Estimated by a model fitted to DFT

- Fm-3m PbS(100) on Fm-3m LiI(100): ML-r2SCAN+rVV10 ideal work of separation (W_sep) 0.5 J/m^2
- C2/m Hf2Te(001) on Cmcm CaAg(010): ML-r2SCAN+rVV10 ideal work of separation (W_sep) 1 J/m^2
- Fm-3m HfC(100) on P4/mmm Sr2Nb5O9(001): ML-r2SCAN+rVV10 ideal work of separation (W_sep) 1.2 J/m^2
- Ni(001) on TiC(001) (rock salt structure): ML-r2SCAN+rVV10 (remark: this method has passed no lab check, and failed one on pairs that react) separation work 3.6 J/m^2
- P4/mmm SrNb4O6(001) on R-3m KDyS2(0001): ML-r2SCAN+rVV10 (remark: this method failed a lab check: work of separation) ideal work of separation (W_sep) 0.5 J/m^2
- bcc V(100) on top of hexagonal LaCu₂(0001): ML-r2SCAN+rVV10 ideal work of separation (W_sep) 3.7 J/m^2
- orthorhombic Co₂Si(100) on top of monoclinic Ca₃V₂O₈(100): ML-r2SCAN+rVV10 (remark: this method failed a lab check: work of separation) ideal work of separation (W_sep) 1.6 J/m^2
- Fm-3m LaN(100) on Pca21 PtGeSe(010): ML-r2SCAN+rVV10 ideal work of separation (W_sep) 0.9 J/m^2
- hexagonal Tc(0001) on top of Pu2C3-type Y₂C₃(110): ML-r2SCAN+rVV10 ideal work of separation (W_sep) 2.7 J/m^2
- Pd(001) on BN(0001) (layered boron nitride structure): ML-r2SCAN+rVV10 (remark: this method failed its lab check) separation work 0.6 J/m^2
- tetragonal PaAs₂(001) on top of D03 Fe₃Al(100): ML-r2SCAN+rVV10 ideal work of separation (W_sep) 3.8 J/m^2
- hexagonal AuSn(101̄1) on top of orthorhombic ThSe₂(100): ML-r2SCAN+rVV10 (remark: this method failed a lab check: work of separation) ideal work of separation (W_sep) 0.6 J/m^2
- rhombohedral Bi(0001) on top of hexagonal TlInS₂(0001): ML-r2SCAN+rVV10 (remark: this method failed a lab check: work of separation) ideal work of separation (W_sep) 0.3 J/m^2
- orthorhombic La₂TiO₅(001) on top of tetragonal CuInS₂(110): ML-r2SCAN+rVV10 ideal work of separation (W_sep) 1.3 J/m^2
- tetragonal ZrO₂(001) on top of α-ZnAl₂S₄(100): ML-r2SCAN+rVV10 ideal work of separation (W_sep) 0.8 J/m^2
- Immm V3B4(110) on Pm-3m SmRh(110): ML-r2SCAN+rVV10 ideal work of separation (W_sep) 3.4 J/m^2